Estimates from a network trained on simulations for materials that may not exist:

formula	symmetry	case	functional	remark	result
CaSn(PO₄)₂	C2/m	-	ML-HSE06 hybrid DFT	-	electronic permittivity 2.8
HfMnIn₂ (103)	P4/mmm	-	ML-r2SCAN meta-GGA	-	work function 4.2 eV
NbCu/amorphous SiO₂ interface	-	-	ML-r2SCAN meta-GGA	a learned potential made the glass	unrelaxed work of separation 0.9 J/m²
Th6FeSi3Tc6C3	P-1	-	ML-r2SCAN meta-GGA	-	formation energy -0.5 eV/atom
PtP₂	Fm3̄m	single Pt ↔ P site swap, charge: 0	ML-r2SCAN meta-GGA	-	energy to exchange two nearby atoms 3.2 eV
La₃Ga₅	Cmcm	-	ML-r2SCAN, quasi-harmonic to first order	-	mean linear thermal expansion at 300 K by r2SCAN 14 10⁻⁶/K
single-layer MoSSe (S side down) in contact with Sb(0001)	-	-	ML-r2SCAN+rVV10 with HSE06 band edges	this method failed a lab check	electron barrier 0.1 eV
Sb₂O(SeO₄)₂	P4₁2₁2	-	ML-r2SCAN meta-GGA	-	electronic permittivity 3.7
NbTa3C4	R-3m	-	ML-r2SCAN meta-GGA	-	bulk modulus 332 GPa
Pr3VO7	P63	-	ML-PBE0	4f levels left out	estimated band gap 5.1 eV
Li₆TaWN₅	P6₃/mmc	at 300 K	ML-r2SCAN meta-GGA	-	isotopically pure lattice thermal conductivity 15 W/(m K)
BiAlCO	P6₃mc	-	ML-r2SCAN meta-GGA	-	bulk modulus 117 GPa